Estimates for ideal, clean interfaces

## cubic Laves phase HfMo2 (110)/L12 NbRh3 (100) stack
ML-r2SCAN+rVV10 results
ideal work of separation (W_sep): 5.03 J m-2

## orthorhombic MgGeN2 (010)/cubic Cu3TaS4 (110) stack
ML-r2SCAN+rVV10 results
ideal work of separation (W_sep): 0.85 J m-2

## C2/c BiVO4(11-1) on I41/a CaMoO4(101)
ML-r2SCAN+rVV10 results
ideal work of separation (W_sep): 1.44 J m-2

## hexagonal ScTe (10-10)/cubic Fe (110) stack
ML-r2SCAN+rVV10 results
ideal work of separation (W_sep): 1.51 J m-2

## cubic Ca (100)/cubic Ge (100) stack
ML-r2SCAN+rVV10 results
remark: this method failed a lab check: work of separation
ideal work of separation (W_sep): 3.22 J m-2

## cubic Fe (111)/hexagonal CdS (10-10) stack
ML-r2SCAN+rVV10 results
remark: this method failed a lab check: work of separation
ideal work of separation (W_sep): 1.7 J m-2

## Zn(0001) on HfSiO4(100) (zircon structure)
ML-r2SCAN+rVV10 results
remark: this method failed a lab check: a work of adhesion's change between two substrates
separation work: 0.54 J m-2

## cubic ZnS (110)/orthorhombic perovskite NaMgF3 (010) stack
ML-r2SCAN+rVV10 results
ideal work of separation (W_sep): 0.59 J m-2